Estimated by a model fitted to DFT

{"formula": "NbO(110) (Pm-3m) on CuCl(110) (F-43m)", "xc": "estimated r2SCAN+rVV10", "remark": "this method failed a lab check: work of separation", "work of separation [J/m²]": 1.22}
{"formula": "TaRu(101) (P4/mmm) on SbI3(10-11) (R-3)", "xc": "estimated r2SCAN+rVV10", "remark": "this method failed a lab check: work of separation", "work of separation [J/m²]": 2.03}